* In in Pt at 800 K: ML-DFT (r2SCAN) Gibbs energy of GB segregation -0.16 eV
* Cr in Mo at 500 K: ML-DFT (r2SCAN) Gibbs energy of GB segregation -0.43 eV
* La in Mo at 700 K: ML-DFT (r2SCAN) Gibbs energy of GB segregation -2.15 eV
* Ru with Co in solid solution (400 K): ML-DFT (r2SCAN) Gibbs energy of GB segregation -0.33 eV
* Ta with Sn in solid solution (650 K): ML-DFT (r2SCAN) Gibbs energy of GB segregation -0.44 eV
* Ru with Sr in solid solution (600 K): ML-DFT (r2SCAN) Gibbs energy of GB segregation -1.67 eV
* Al with Ta in solid solution (850 K): ML-DFT (r2SCAN) Gibbs energy of GB segregation -0.31 eV
* Cu with F in solid solution (850 K): ML-DFT (r2SCAN) Gibbs energy of GB segregation -0.90 eV
* Au with Sc in solid solution (750 K): ML-DFT (r2SCAN) Gibbs energy of GB segregation -0.14 eV
* Ni with In in solid solution (450 K): ML-DFT (r2SCAN) Gibbs energy of GB segregation -0.74 eV
* Au with Pd in solid solution (700 K): ML-DFT (r2SCAN) Gibbs energy of GB segregation -0.06 eV
* P in hcp Co at 400 K: ML-DFT (r2SCAN) Gibbs energy of GB segregation -0.84 eV
* Sr in Ag at 550 K: ML-DFT (r2SCAN) Gibbs energy of GB segregation -0.92 eV
* Co with Cd in solid solution (750 K): ML-DFT (r2SCAN) Gibbs energy of GB segregation -0.67 eV
* Pd with Ge in solid solution (850 K): ML-DFT (r2SCAN) Gibbs energy of GB segregation -0.58 eV
* Y in Mo at 500 K: ML-DFT (r2SCAN) Gibbs energy of GB segregation -1.45 eV
* Ga in Cu at 700 K: ML-DFT (r2SCAN) Gibbs energy of GB segregation -0.22 eV
* Al with Pt in solid solution (550 K): ML-DFT (r2SCAN) Gibbs energy of GB segregation -0.57 eV
* K in Rh at 650 K: ML-DFT (r2SCAN) Gibbs energy of GB segregation -1.72 eV
* Pd with N in solid solution (550 K): ML-DFT (r2SCAN) Gibbs energy of GB segregation -0.38 eV
* Pd with Ta in solid solution (650 K): ML-DFT (r2SCAN) Gibbs energy of GB segregation -0.04 eV
* Bi in Ni at 750 K: ML-DFT (r2SCAN) Gibbs energy of GB segregation -1.14 eV
* Co with Tl in solid solution (550 K): ML-DFT (r2SCAN) Gibbs energy of GB segregation -0.93 eV
* Ag with Pb in solid solution (800 K): ML-DFT (r2SCAN) Gibbs energy of GB segregation -0.28 eV
* Sn in Al at 550 K: ML-DFT (r2SCAN) Gibbs energy of GB segregation -0.67 eV
* Cu with Sn in solid solution (800 K): ML-DFT (r2SCAN) Gibbs energy of GB segregation -0.60 eV
* Rh with Pb in solid solution (600 K): ML-DFT (r2SCAN) Gibbs energy of GB segregation -0.88 eV
* Al with Re in solid solution (700 K): ML-DFT (r2SCAN) Gibbs energy of GB segregation -0.29 eV
* Ag with Hf in solid solution (900 K): ML-DFT (r2SCAN) Gibbs energy of GB segregation -0.08 eV
* Al with In in solid solution (450 K): ML-DFT (r2SCAN) Gibbs energy of GB segregation -0.52 eV
* Ba in hcp Co at 750 K: ML-DFT (r2SCAN) Gibbs energy of GB segregation -2.04 eV
* Ta in Ti at 450 K: ML-DFT (r2SCAN) Gibbs energy of GB segregation -0.21 eV